Surrogate-model predictions

Compound  Method  Remark  Work per unit area to separate the interface into two free surfaces [J/m2]
Fm-3m ScSe(100) on F-43m BeTe(110)  surrogate r2SCAN+rVV10  this method failed a lab check: work of separation  0.5
NbO(100)/HfGe2(010) junction  surrogate r2SCAN+rVV10  -  3.48
AlSb(110)/Bi2OS2(001) junction  surrogate r2SCAN+rVV10  -  0.36
Fd-3m ZrMo2(100) on Pnma Ca2Ge(001)  surrogate r2SCAN+rVV10  this method failed a lab check: work of separation  2.08
LaGa2(0001)/NdB6(111) junction  surrogate r2SCAN+rVV10  -  1.91
Yb(111)/MoP(10-11) junction  surrogate r2SCAN+rVV10  -  2.66
AuSn(10-10)/InGaN2(110) [wurtzite (10-10)] junction  surrogate r2SCAN+rVV10  this method failed a lab check: work of separation  1.57
P63/mmc Ti2GaN(0001) on R-3m Ca2Pt3O8(0001)  surrogate r2SCAN+rVV10  this method failed a lab check: work of separation  7.85
P-31c Ti6O(10-10) on P-31m CaSb2O6(11-20)  surrogate r2SCAN+rVV10  this method failed a lab check: work of separation  5.27
Fm-3m ZrN(100) on Pm-3m AuZn(110)  surrogate r2SCAN+rVV10  -  2.02
P4/mbm Nb3B2(111) on Pm-3m Ni3Ge(100)  surrogate r2SCAN+rVV10  -  5.41
Ge3N4(10-10)/KH(100) junction  surrogate r2SCAN+rVV10  -  1.63
ScRh3(110)/CuAlSe2(110) junction  surrogate r2SCAN+rVV10  this method failed a lab check: work of separation  2.43
Ag(111)/Rb2HgO2(001) junction  surrogate r2SCAN+rVV10  this method failed a lab check: work of separation  0.33
Ru5Si3(100)/Fe(110) junction  surrogate r2SCAN+rVV10  -  4.44
Cmcm YGe(111) on Im-3m Fe(110)  surrogate r2SCAN+rVV10  -  2.85
CaCrO4(100)/MgF2(100) junction  surrogate r2SCAN+rVV10  -  0.34
RuO2(101)/Si(100) junction  surrogate r2SCAN+rVV10  this method failed a lab check: work of separation  2.9
NbSb2(001)/GdAlO3(100) junction  surrogate r2SCAN+rVV10  this method failed a lab check: work of separation  1.86
Ge2ON2(100)/ZnGa2O4(111) junction  surrogate r2SCAN+rVV10  -  1.46
Fm-3m CoSi2(111) on I41/amd Sn(100)  surrogate r2SCAN+rVV10  -  1.79
tetragonal BaTiO3(110)/LaGaO3(001) junction  surrogate r2SCAN+rVV10  -  2.99
Y2BiO2(101)/ZrTe2(0001) junction  surrogate r2SCAN+rVV10  -  0.75
F-43m ScAuSn(110) on F-43m CdTe(110)  surrogate r2SCAN+rVV10  -  1.46